Zr2CoRu (P4/mmm) was studied in ML-HSE, where its estimated energy gap equals 0.00 eV.
Ir5Co3 (20-1) (C2/c, No. 15) was studied in ML-RPBE, where its DFT (RPBE) adsorption energy for C* equals 1.46 eV.
Within ML-r²SCAN, ZrTi2Sb3 (Pmc21) is found to have a plasma frequency of 1.67 eV.
Within ML-HSE, In2SiTe (P-3m1, No. 164) is found to have an estimated energy gap of 0.57 eV.
Within ML-GGA-PBEsol, Gd2Zr5Mo4Os4Pb4 (P1) is found to have a bulk resistivity at room temperature of 89 micro-ohm cm.
LaBiTe2Au (P4/mmm, No. 123) was studied in ML-r²SCAN, where its estimated energy gap equals 0.00 eV.
Bi2Cu(SO4)2(TeO3)2 (P-1) was studied in ML-HSE, where its estimated energy gap equals 4.01 eV.
KCOF3 (10-2) (P2_1/c, No. 14) was studied in ML-r2SCAN+rVV10, where its surface energy σ equals 0.22 J/m².